Estimates, from a fitted model

Columns: ML-estimated total thermal conductivity [W/(m K)]; ML-estimated average atomic volume [Å³]
orthorhombic As4 Cr3 Eu1 (space group Fmmm): 3.61 18.3
SnCd2SiP4: 5.01 23
Cr3 Se7 V1: 2.10 19.6
CuCr₁.₅Sn₀.₅S₄: 1.49 17.9
La0.53Lu0.47As: 2.33 26
Sb3 W1: 8.2 23
As2 Cr2 Mg1 P2 Sn1: 4.86 18.3
Cu4 Dy3 Gd1 O10: 2.34 12.8
Ag1 Al5 S8: 2.33 21
Dy4 O9 Tm2: 5.8 14.8
Al3 As9 Ba3 Cd2 Ge2: 1.43 26
Ca₁.₀₀₈Mg₀.₉₈₄Fe₀.₀₀₅Mn₀.₀₀₂₉Co₀.₀₀₀₁C₂O₆: 5.7 10.6
La5Ge3Cl: 0.99 28
Cu₀.₅C₀.₅F₂: 1.07 12.6
Zn₂Sn₀.₉₂Si₀.₀₈: 31.0 21
Ba1 Ca3 Cd5 P6: 2.50 24
CdSnSb₁.₀₄As₀.₉₆: 2.39 30
Li2As12Pb9O40: 1.47 14.3
trigonal Ti₀.₃₁Nb₀.₆₉Se₂ (space group P3̄m1): 2.87 21
S1 Se7 Si1 W3: 5.2 21
Bi1 Mg1 Rb1: 2.57 35
SiB2O5: 10.1 10.4
AlSe: 14.3 24
Si₀.₀₅Ge₀.₉₅Te: 1.54 27
Bi4 Br1 I3 S4: 0.65 29
trigonal Ag1 Fe1 Mo2 O8 (space group P3̄m1): 1.64 14.2
YBS3: 2.37 19.4
CsAgS: 0.61 32
Bi1 Ca3 N3: 2.63 18.0
YNi6S8: 2.89 15.7
As1 Co1 S3: 3.48 19.1
Ru1 Si2: 16.8 13.8